{"compound": "Ca3Al2S6 (calcium aluminum sulfide)", "space_group": "C2/c", "system": "(010) surface plane, from the bulk band edges", "method": "ML-hybrid DFT (HSE06)", "ionization energy [eV]": 5.26}
{"compound": "MnNbF6", "space_group": "P-1", "system": "(001) surface, from the bulk band edges", "method": "ML-r²SCAN+U", "ionization energy [eV]": 5.25}
{"compound": "ZnInCrSe4 (zinc indium chromium selenide)", "space_group": "Imma", "system": "(103) surface plane, from the bulk band edges", "method": "ML-hybrid DFT (HSE06)", "ionization energy [eV]": 6.07}
{"compound": "Hf2Al2B2PbO11", "space_group": "P21/c", "system": "(001) surface, from the bulk band edges", "method": "ML-hybrid DFT (HSE06)", "ionization energy [eV]": 7.51}
{"compound": "C16H14N2O4Sn", "space_group": "C2/c", "system": "(110) surface, from the bulk band edges", "method": "ML-hybrid DFT (HSE06)", "ionization energy [eV]": 6.08}
{"compound": "ZnCd2SeS2(102) slab", "space_group": "P-1", "system": "from the bulk band edges", "method": "ML-r²SCAN+rVV10", "ionization energy [eV]": 6.19}
{"compound": "ordered K1.75Na0.25CeCoO4(110) slab", "space_group": "I-4", "system": "from the bulk band edges", "method": "ML-hybrid DFT (HSE06)", "ionization energy [eV]": 3.98}
{"compound": "MgY2O4 (magnesium yttrium oxide)", "space_group": "Fd-3m", "system": "(111) surface plane, from the bulk band edges", "method": "ML-hybrid DFT (HSE06)", "ionization energy [eV]": 4.81}
{"compound": "SrHgF4 (strontium mercury fluoride)", "space_group": "I4/mcm", "system": "(112) surface plane, from the bulk band edges", "method": "ML-hybrid DFT (HSE06)", "ionization energy [eV]": 8.98}
{"compound": "BaGa2C2 (barium gallium carbide)", "space_group": "Pmc21", "system": "(011) surface plane, from the bulk band edges", "method": "ML-DFT (r2SCAN)", "ionization energy [eV]": 2.64}
{"compound": "Cs2TiTe3 (cesium titanium telluride)", "space_group": "I-4", "system": "(100) surface plane, from the bulk band edges", "method": "ML-hybrid DFT (HSE06)", "ionization energy [eV]": 4.54}
{"compound": "TlTbSe2 (thallium terbium selenide)", "space_group": "R-3m", "system": "(10-110) surface plane, from the bulk band edges", "method": "ML-hybrid DFT (HSE06)", "remark": "4f levels left out", "ionization energy [eV]": 4.51}